Estimates for ideal, clean interfaces

Pnma LaInO3(100) on Pna21 BiInO3(100) by ML-predicted r2SCAN+rVV10 -> interface separation energy 2.47 J m⁻²